These calculated values have been blurred a little, so none is exact

crystal; space group; system; functional; remark; result
4H-SiC; -; Cl_C-V_C pair; approximate HSE06; Cl_C–v_C(+1) has rearranged away from the named sites; binding energy associated with Cl_C(+1) + v_C(0) → Cl_C–v_C(+1) 3.34 eV
monoclinic HfO2; P21/c; Sr_Hf substitutional defect with Nb occupying one Hf site as its nearest neighbour; approximate HSE06; -; fixed-charge binding energy (q = -1) 0.75 eV
wurtzite GaN; P63mc; C_N-Li_Ga complex; approximate HSE06; C_N–Li_Ga can rearrange into a lower defect; neutral binding energy 1.09 eV